Compound, Symmetry, Theory, Maximum ωLO(Γ) [cm-1]
ZnMnTeS, R3m, ML-r²SCAN+rVV10, 327
copper magnesium tin sulfide (Cu2MgSnS4), P-42m, ML-r2SCAN, 383
Mg2B2O5, P21/c, ML-r2SCAN, 1605
Ba6Mn2Nb3SbO18, P-3m1, ML-r²SCAN+U, 820
caesium calcium fluoride (CsCaF3), Pm-3m, ML-r2SCAN, 450
spinel zinc manganese oxide, -, ML-r²SCAN+U, 690
BiGeF7, P21, ML-r2SCAN, 676
Fe2Y2O2Te3, C2/m, ML-r²SCAN+rVV10, 539
La3Zr2ZnNO8, Pca21, ML-r2SCAN, 762
lithium strontium titanium oxide (Li2SrTiO4), P63cm, ML-r2SCAN, 867
KNb(PO4)2, C2/c, ML-r2SCAN, 1274
Pb2TeS, R-3m, ML-r2SCAN, 201
Cd2Si3Se4S4, P-4, ML-r²SCAN+rVV10, 554
BeAlZnAgTe4, I-42m, ML-r2SCAN, 431
Li2MnHfO4, P41, ML-r²SCAN+U, 701
CaLaMgSc2Si3O12(OH), P21/m, ML-r2SCAN, 3243
Ba2CaCuAl2F14, C2/c, ML-r²SCAN+U, 712
BaAu2C2F16, R3m, ML-r²SCAN+rVV10, 1202
SnYAgS2Se, Cmcm, ML-r²SCAN+rVV10, 307
C8H7BaNO5, P-1, ML-r2SCAN, 3510
BeAl2GeN4, Pmn21, ML-r2SCAN, 942
lanthanum yttrium telluride (La3YTe6), P-1, ML-r²SCAN+rVV10, 185
CuBaP2O7, Pmna, ML-r2SCAN, 1237
potassium metaarsenate (KAsO3), R-3, ML-r2SCAN, 747